Predictions of a model fitted to DFT for known or invented materials (not first-principles results)

1. Ca2In6Pb2F (I4/mmm), (411) surface: ML-r2SCAN+rVV10 work function 3.72 eV
2. MnAl2Te4 (I-42m), (102) surface: ML-RPBE adsorption energy of OH by RPBE -0.31 eV
3. CsCl-type ThTe(100) on SiO2(001) (I-42d): ML-r2SCAN+rVV10 with HSE06 band edges (remark: this method failed a lab check) electron barrier 2.31 eV
4. amorphous Hf44Sr25Zr18Nb13 oxide: ML-r2SCAN with HSE06's shift (remark: a learned potential made the glass; this method failed a lab check) estimated Tauc gap 4.75 eV
5. bcc Cr(100) on cubic SrN2O6(100): ML-r2SCAN+rVV10 with HSE06 band edges (remark: this method failed a lab check) electron barrier 1.21 eV
6. Ca2RuO4 (P21/c), neutral Va_Ca, Ca-rich: ML-r²SCAN formation energy 5.86 eV
7. CsCuPS4 (I4/mcm): ML-r2SCAN+rVV10 mean electron effective mass 3.2 m_e
8. Nb2GaN (C2/m), neutral N vacancy, N-rich: ML-r²SCAN formation energy 2.88 eV
9. C10H24BrN2KO5 (C2): ML-r2SCAN and r2SCAN+rVV10 electronic permittivity 2.45
10. Mn7H32C21S2N4 (P1): ML-r²SCAN static dielectric constant 5.06
11. Hf3Al2Ni18Sn3W (P4/mmm), (103) surface: ML-RPBE adsorption energy of N by RPBE -0.98 eV
12. Ti5Nb3Sn4Rh2 (P3): ML-r²SCAN formation energy -0.45 eV/atom
13. K2Ag3AsS3O2 (C2/m): ML-r²SCAN mean electron effective mass 0.38 m_e
14. Tl2CdO4 (I4/m): ML-r2SCANh static dielectric constant 15.1
15. (111)-oriented Ca4Pd3Cu surface (Im-3m): ML-r²SCAN work function 2.83 eV
16. Zr8ScTi4Al7 (P-3m1): ML-r²SCAN plasma frequency 1.91 eV